AlAs₀.₆₂₅P₀.₃₇₅–Al₀.₈₇₅Ga₀.₁₂₅As heterointerface, coherently strained to (001)-oriented GaAs by ML-HSE06 + SOC (remark: this method failed a lab check) => electron barrier from the first layer into the second 0.25 eV
LiTi2V2Cd6Ga3 (Amm2), (101) surface by ML-PBEsol => work function 4.05 eV